Machine-learning estimates, not calculations

{"compound": "bixbyite In2O3", "system": "C on O's site next to a vacancy of In", "method": "surrogate HSE06", "binding energy (positive if they attract) (C_O(+5) + v_In(0) → C_O–v_In(+5)) [eV]": 5.61}
{"compound": "monoclinic ZrO2", "system": "Be_Zr-Si_Zr complex", "method": "estimated HSE06", "binding energy (attraction positive) for Be_Zr(0) + Si_Zr(0) → Be_Zr–Si_Zr(0) [eV]": 1.12}